compound & method & remark & result \\
\hline
amorphous Ta$_{0.7}$In$_{0.3}$O$_{2.2}$/SiGe interface & ML-r2SCAN with hybrid band edges & a learned potential made the glass; this method failed a lab check & conduction band offset ΔE$_c$ (positive if lower in SiGe) 0.95 eV \\
amorphous Hf$_{0.9}$Ti$_{0.1}$O$_2$/InAs interface & ML-r2SCAN with hybrid band edges & a learned potential made the glass; this method failed a lab check & conduction band offset ΔE$_c$ (positive if lower in InAs) 3.04 eV \\
amorphous Ta0.7Sm0.3O2.2 on GaN & ML-r2SCAN with hybrid band edges & a learned potential made the glass; this method failed a lab check; 4f levels left out & conduction band offset ΔE$_c$ (positive if lower in GaN) 1.53 eV \\
amorphous Ti0.8Si0.2O1.71N0.19 on SiGe & ML-r2SCAN with hybrid band edges & a learned potential made the glass; this method failed a lab check & conduction band offset ΔE$_c$ (positive if lower in SiGe) 0.62 eV \\
amorphous La$_{0.8}$Ti$_{0.2}$O$_{1.6}$/InAlAs$_2$ interface & ML-r2SCAN with hybrid band edges & a learned potential made the glass; this method failed a lab check & conduction band offset ΔE$_c$ (positive if lower in InAlAs$_2$) 1.94 eV \\
amorphous Zr$_{0.7}$Si$_{0.3}$O$_2$/InSb interface & ML-r2SCAN with hybrid band edges & a learned potential made the glass; this method failed a lab check & conduction band offset ΔE$_c$ (positive if lower in InSb) 3.20 eV \\
amorphous La$_{0.9}$Sr$_{0.1}$O$_{1.45}$/Ge interface & ML-r2SCAN with hybrid band edges & a learned potential made the glass; this method failed a lab check & conduction band offset ΔE$_c$ (positive if lower in Ge) 2.65 eV \\
amorphous Hf$_{0.9}$Sc$_{0.1}$O$_{1.95}$/ML WSe$_2$ interface & ML-r2SCAN with hybrid band edges & a learned potential made the glass; this method failed a lab check & conduction band offset ΔE$_c$ (positive if lower in WSe$_2$) 1.58 eV \\
amorphous Sb2O5 on GaN & ML-r2SCAN with hybrid band edges & a learned potential made the glass; this method failed a lab check & conduction band offset ΔE$_c$ (positive if lower in GaN) -0.52 eV \\
amorphous La$_{0.9}$Be$_{0.1}$O$_{1.45}$/Ga$_2$AsP interface & ML-r2SCAN with hybrid band edges & a learned potential made the glass; this method failed a lab check & conduction band offset ΔE$_c$ (positive if lower in Ga$_2$AsP) 1.59 eV \\
amorphous La$_2$O$_3$/4H-SiC interface & ML-r2SCAN with hybrid band edges & a learned potential made the glass; this method failed a lab check & conduction band offset ΔE$_c$ (positive if lower in 4H-SiC) 0.02 eV \\
amorphous Er0.5Zr0.5O1.5N0.17 on InP & ML-r2SCAN with hybrid band edges & a learned potential made the glass; this method failed a lab check; 4f levels left out & conduction band offset ΔE$_c$ (positive if lower in InP) 2.19 eV \\
amorphous YO$_{1.29}$N$_{0.14}$/ML MoSe$_2$ interface & ML-r2SCAN with hybrid band edges & a learned potential made the glass; this method failed a lab check & conduction band offset ΔE$_c$ (positive if lower in MoSe$_2$) 2.79 eV \\
amorphous Mg$_{0.8}$Al$_{0.2}$O$_{1.1}$/4H-SiC interface & ML-r2SCAN with hybrid band edges & a learned potential made the glass; this method failed a lab check & conduction band offset ΔE$_c$ (positive if lower in 4H-SiC) 0.13 eV \\
amorphous Nb$_2$Hf$_2$O$_9$/GaN interface & ML-r2SCAN with hybrid band edges & a learned potential made the glass; this method failed a lab check & conduction band offset ΔE$_c$ (positive if lower in GaN) 1.05 eV \\
amorphous Si$_{0.6}$Ba$_{0.4}$O$_{1.6}$/ML MoS$_2$ interface & ML-r2SCAN with hybrid band edges & a learned potential made the glass; this method failed a lab check & conduction band offset ΔE$_c$ (positive if lower in MoS$_2$) 3.38 eV \\